# Surrogate-model predictions for known or invented materials

When In$_{2}$AgLa$_{3}$Se$_{8}$(130) surface [Cmc2$_{1}$] is calculated with an ML model of the study of adsorption in HSE06 (starting from r2SCAN+rVV10's structures), the ΔE$_{ads}$(CO) at the HSE06 level is -0.44 eV.
We ran ML-RPBE on FeGe$_{4}$S$_{8}$(0001) surface [P6$_{3}$/mmc] and found that its oxygen adsorption energy calculated with the RPBE functional is 2.07 eV.
When ZrMnO$_{3}$(102) surface [P$\bar{4}$] is calculated with an ML model of the study of adsorption in HSE06 (starting from r2SCAN+rVV10's structures), the ΔE$_{ads}$(CO) at the HSE06 level is -0.38 eV.
When ZnSr$_{3}$Si$_{2}$(10$\bar{2}$) surface [P2$_{1}$/c] is calculated with an ML model of the study of adsorption in HSE06+D4 (starting from r2SCAN's structures), the HSE06+D4 adsorption energy of fluorine is -2.59 eV.